Estimates, from a fitted model

# ML-estimated heat of formation [eV/atom]; ML-estimated Debye θ [K]; ML-estimated hardness [GPa]; ML-estimated bulk modulus [GPa]
Li2H8C5N4O4 -0.64 350 1.42 15.1
SnCl4 -1.07 130 0.56 8.1
Hg2Sm3P3O14 -2.80 340 4.98 109
Ca2MgSO6 -2.81 590 6.2 107
KRhF4 -2.28 320 3.25 55
Ca2F -2.05 340 1.49 36.4
LiBaO -1.97 200 2.14 25.9
HfGe0.799B0.141 -0.81 340 8.2 154
Zr2N -1.41 420 10.6 164
Pb3I2Br4 -0.83 110 0.360 19.9
Dy2H4CO5 -2.18 390 4.12 84
V0.32Mo0.68O2 -2.19 570 11.1 219
Eu2CrWO9 -2.72 340 6.4 109
Na5TlInAgS5 -0.99 230 1.21 31.3
Mn5Pb3 0.04 210 2.33 47.8
Sr2YCu3O7 -2.16 440 6.8 118